Surrogate-model predictions for materials that may not exist.

Compound	Method	Remark	Work of separation [J m⁻²]
I4/mmm TiAl3(001)/R-3m PtTe(0001)	ML-r²SCAN+rVV10	this method failed a lab check	1.73
Fm-3m ThN(100)/Fd-3m Co3O4(100)	ML-r²SCAN+rVV10	this method failed a lab check	4.92
P4/nmm SnO(001) on C2/c SrGa4O7(100)	ML-r²SCAN+rVV10	this method failed a lab check	1.00
P6_3mc CdSe(10-10)/P2_1/c ZnSb2(100)	ML-r²SCAN+rVV10	this method failed a lab check	0.46